Output of a DFT surrogate for materials that may not exist (not simulated directly)

compound, symmetry, method, conduction-band spin-splitting coefficient α [eV Å]
Br6KSn2Tl, R3, ML-r2SCAN + spin-orbit coupling, 1.0916
P2Rb2Ti, Ibam, ML-r2SCAN + spin-orbit coupling, 0.0000
AuC12F23, Fmmm, ML-r2SCAN + spin-orbit coupling, 0.0000
GeS4Sn2, Cm, ML-r2SCAN + spin-orbit coupling, 0.3961
H23C30Cl3O5, P-1, ML-r2SCAN + spin-orbit coupling, 0.0000
AsI4LuO2, P-1, ML-r2SCAN + spin-orbit coupling, 0.0000
BaF8Gd2, C2/m, ML-r2SCAN + spin-orbit coupling, 0.0000
Br6Cl9H15Mg3O5Sr2, Cc, ML-r2SCAN + spin-orbit coupling, 0.0708
BeCd2S4Zn, Pc, ML-r2SCAN + spin-orbit coupling, 0.0578
Ca2MgSb2, Pnma, ML-r2SCAN + spin-orbit coupling, 0.0000
C24H22Cl2N4O6, P-1, ML-r2SCAN + spin-orbit coupling, 0.0000
magnesium dititanate (MgTi2O5), Cc, ML-r2SCAN + spin-orbit coupling, 0.0532
CsGe4K3Li12O16, I4/m, ML-r2SCAN + spin-orbit coupling, 0.0000
CaI6Na4, Cmcm, ML-r2SCAN + spin-orbit coupling, 0.0000
Tm3Al5O12, Cmc21, ML-r2SCAN + spin-orbit coupling, 0.0641
BiZn2SbO6, R3, ML-r2SCAN + spin-orbit coupling, 0.1815
B3KO6Zn, C2/c, ML-r2SCAN + spin-orbit coupling, 0.0000
SrZn2WN4, Pmn21, ML-r2SCAN + spin-orbit coupling, 0.0730
CaF12Hg4Ni, P1, ML-r2SCAN + spin-orbit coupling, 0.0553
BCdF10Ta, P21/c, ML-r2SCAN + spin-orbit coupling, 0.0000
O32H40As2S2, P-1, ML-r2SCAN + spin-orbit coupling, 0.0000
AlCs2F6Li, Fm-3m, ML-r2SCAN + spin-orbit coupling, 0.0000
In2Te2S, Imm2, ML-r2SCAN + spin-orbit coupling, 0.5492
Na4HBr2F, P2/m, ML-r2SCAN + spin-orbit coupling, 0.0000
C22H14Br4O4, P-1, ML-r2SCAN + spin-orbit coupling, 0.0000
Au2F10Rb2Sr, C2/c, ML-r2SCAN + spin-orbit coupling, 0.0000
Al2C2N2, P-4m2, ML-r2SCAN + spin-orbit coupling, 0.0009
C4H14TaO2S4, P-1, ML-r2SCAN + spin-orbit coupling, 0.0000
Ag2MgP2S6, C2/c, ML-r2SCAN + spin-orbit coupling, 0.0000
C11H13CuNO6, P21, ML-r2SCAN + spin-orbit coupling, 0.0610
BaSr2Cu6H6N6, I41/amd, ML-r2SCAN + spin-orbit coupling, 0.0000
CaGaLaO20S3Te10, P-1, ML-r2SCAN + spin-orbit coupling, 0.0000